## Ba2ZnTeO6 (110) surface (space group Fm-3m)
ML-DFT-r2SCAN results
specific surface energy: 1.09 J/m²

## amorphous zirconium aluminum oxide (Zr0.88Al0.12O1.94)
ML-r2SCAN+rVV10 results
remark: a learned potential made the glass
elastic modulus (E): 142 GPa

## CsSb(BrO3)3(OH) (space group P-1)
ML-r2SCANh results
static k value: 6.35

## Cu3Au(111)/NbO(110) stack
ML-r2SCAN+rVV10 results
remark: this method failed a lab check
reversible work per unit area to separate the interface into two free surfaces: 2.61 J/m²

## AlVO4 (space group P-1), H interstitial (H(i))
ML-DD-RSH-CAM results
remark: further charges may be stable
(+1/0) CTL above the VBM: 2.99 eV

## BeCdS2 (20-25) surface (space group R3m), from the bulk band edges
ML-r2SCAN+rVV10 results
ionisation energy: 6.08 eV

## amorphous Fe-B-Co-W (15 at.% B, 15 at.% Co and 7 at.% W, balance Fe)
ML-DFT-r2SCAN results
remark: a learned potential made the glass
dens.: 8.79 g/cm3

## Y2C/SiGe(001)
ML-r2SCAN with HSE06 band edges results
remark: this method failed a lab check
n-SBH: 0.32 eV

## Na2AlF5 (space group I4mm), (001) surface
ML-r2SCAN+rVV10 results
specific surface energy: 0.49 J/m²

## SrMg(CO3)2 (space group R-3)
ML-r2SCAN+U results
remark: without LO-TO splitting
highest-frequency Γ mode without LO–TO splitting: 1443 cm-1

## VP/GaP(110)
ML-r2SCAN with HSE06 band edges results
remark: this method failed a lab check
n-SBH: 1.22 eV

## KLi6IO6 (space group R-3m)
ML-DFT-r2SCAN results
remark: without LO-TO splitting
highest-frequency Γ mode without LO–TO splitting: 712 cm-1

## Ca4Y3US8 (space group R-3m)
ML-DFT-HSE06 results
estimated E_gap: 0.00 eV

## UW23N48 (space group C222), U on N's site
ML-r2SCAN with HSE06 band edges results
remark: further charges may be stable
(+1/0) CTL above the VBM: 1.23 eV

## BaAgInSe3 (space group Cmcm)
ML-DFT-r2SCAN results
ε∞ (r2SCAN): 8.4

## BaTi0.5Ge0.5O3/Sr0.5Ca0.5HfO3 on BaTi0.5Ge0.5O3(001)
an ML model of a dielectric-dependent hybrid + spin-orbit coupling results
remark: this method failed a lab check
conduction band offset (Sr0.5Ca0.5HfO3 relative to BaTi0.5Ge0.5O3): 1.62 eV